Surrogate-model predictions

Q: What does ML-estimated DFT-HSE06 give for a Si–Zr defect pair (Si_O–Zr_Hf) in monoclinic HfO2 (remark: shallow levels aren't counted)?
A: The (6+/4+) transition level above the valence band is 2.04 eV.

Task: estimate the surrogate DFT-r2SCAN result for W migration by the vacancy mechanism in SiC (P63mc) (4H, on C's site, paired with a vacancy of C, charge +2).
Answer: migration barrier 5.3 eV

Q: What does surrogate DFT-HSE06 give for a Ca–In defect pair (Ca_Zr–In_Zr) in monoclinic ZrO2 (No. 14)?
A: The binding energy ((Ca_Zr-In_Zr)[0] from Ca_Zr[0] + In_Zr[0], energy cost of separating the pair) is 0.82 eV.

Task: estimate the ML-DFT-HSE06 result for P on Al's site next to a vacancy of O in alpha-Al2O3 (R-3c).
Answer: binding energy ((P_Al-V_O)[−] from P_Al[−] + V_O[0], energy cost of separating the pair) 1.98 eV